compound & space group & theory & CBM effective mass [m_e] \\
\hline
LiPSeS2 & C2/m & ML-r2SCAN & 0.91 \\
SrBNbVO6 & P1 & ML-r2SCAN+U & 4.1 \\